Estimates for ideal, clean interfaces

According to ML-estimated r2SCAN+rVV10, Fm-3m Pd(110) on P-4m2 AlInAs2(100) [zincblende (110)] (remark: this method failed a lab check: work of separation) has an interfacial work of separation of 3.09 J m-2.
According to ML-estimated r2SCAN+rVV10, hexagonal NbB$_{2}$(11$\bar{2}$0) covered by NaCl-type HoS(100) has an interfacial work of separation of 2.05 J m-2.
At the ML-estimated r2SCAN+rVV10 level, orthorhombic TlF$_{3}$(010) covered by monoclinic SrGa$_{4}$O$_{7}$(100) shows an interfacial work of separation of 1.12 J m-2.
According to ML-estimated r2SCAN+rVV10, hexagonal MoP(10$\bar{1}$0) covered by rhombohedral Sb(0001) has an interfacial work of separation of 0.77 J m-2.
According to ML-estimated r2SCAN+rVV10, cubic Ba$_{2}$MgWO$_{6}$(110) covered by orthorhombic KO(110) has an interfacial work of separation of 0.8 J m-2.
At the ML-estimated r2SCAN+rVV10 level, L12 TmIn$_{3}$(110) covered by tetragonal CoSn$_{2}$(110) shows an interfacial work of separation of 1.97 J m-2.
At the ML-estimated r2SCAN+rVV10 level, monoclinic ScNbO$_{4}$(010) covered by β-Ta$_{2}$N(10$\bar{1}$0) (remark: this method failed a lab check: work of separation) shows an interfacial work of separation of 2.71 J m-2.
At the ML-estimated r2SCAN+rVV10 level, orthorhombic perovskite NdScO$_{3}$(001) covered by tetragonal Mo$_{2}$B(001) (remark: this method failed a lab check: work of separation) shows an interfacial work of separation of 2.3 J m-2.
At the ML-estimated r2SCAN+rVV10 level, tetragonal Sr$_{2}$TiO$_{4}$(001) covered by α-NdB$_{3}$O$_{6}$(10$\bar{1}$) shows an interfacial work of separation of 0.86 J m-2.
According to ML-estimated r2SCAN+rVV10, orthorhombic ScSi(001) covered by orthorhombic HfSi(210) has an interfacial work of separation of 2.09 J m-2.
According to ML-estimated r2SCAN+rVV10, trigonal Zr$_{5}$Te$_{6}$(11$\bar{2}$0) covered by hexagonal close-packed Os(0001) has an interfacial work of separation of 3.14 J m-2.
According to ML-estimated r2SCAN+rVV10, fcc Cu(100) covered by orthorhombic TiSi(001) has an interfacial work of separation of 2.92 J m-2.
According to ML-estimated r2SCAN+rVV10, P-6m2 NbN(10-10) on Cmcm FeAl6(111) has an interfacial work of separation of 2.1 J m-2.
According to ML-estimated r2SCAN+rVV10, P-3m1 Ti2O(10-10) on R-3m RbSmSe2(10-14) (remark: this method failed a lab check: work of separation) has an interfacial work of separation of 1.9 J m-2.
At the ML-estimated r2SCAN+rVV10 level, orthorhombic Pd$_{3}$S(001) covered by hexagonal NbSi$_{2}$(0001) shows an interfacial work of separation of 3.19 J m-2.
At the ML-estimated r2SCAN+rVV10 level, cubic HoTl(110) covered by hexagonal TaB$_{2}$(10$\bar{1}$2) shows an interfacial work of separation of 3.17 J m-2.
According to ML-estimated r2SCAN+rVV10, orthorhombic Ge$_{2}$ON$_{2}$(110) covered by orthorhombic GdScO$_{3}$(001) has an interfacial work of separation of 1.77 J m-2.
At the ML-estimated r2SCAN+rVV10 level, orthorhombic Cu$_{3}$AsS$_{4}$(010) covered by cubic Cs$_{2}$SnCl$_{6}$(111) shows an interfacial work of separation of 0.26 J m-2.
At the ML-estimated r2SCAN+rVV10 level, Fm-3m NiSi2(110) on R-3m LiPb(11-20) shows an interfacial work of separation of 1.13 J m-2.
At the ML-estimated r2SCAN+rVV10 level, Fm-3m LaSb(100) on Pna21 CdP2(100) (remark: this method failed a lab check: work of separation) shows an interfacial work of separation of 0.78 J m-2.
According to ML-estimated r2SCAN+rVV10, monoclinic SrNb$_{2}$O$_{6}$(010) covered by cubic CdSe(110) has an interfacial work of separation of 0.53 J m-2.
At the ML-estimated r2SCAN+rVV10 level, cubic Xe(100) covered by cubic LaMg$_{2}$(100) (remark: this method failed a lab check: work of separation) shows an interfacial work of separation of 0.17 J m-2.
At the ML-estimated r2SCAN+rVV10 level, tetragonal CuInSe$_{2}$(101) covered by D8m V$_{5}$Si$_{3}$(101) (remark: this method failed a lab check: work of separation) shows an interfacial work of separation of 2.43 J m-2.
According to ML-estimated r2SCAN+rVV10, tetragonal Rb$_{2}$HgO$_{2}$(001) covered by double perovskite Ca$_{3}$WO$_{6}$(001) has an interfacial work of separation of 0.97 J m-2.